{"formula": "Li2MgSnTe3S", "sg": "No. 8", "case": "vacant sulfur site (Va(S))", "xc": "ML-DD-RSH-CAM", "remark": "further charges may be stable", "(0/1-) CTL above the VBM [eV]": 2.24}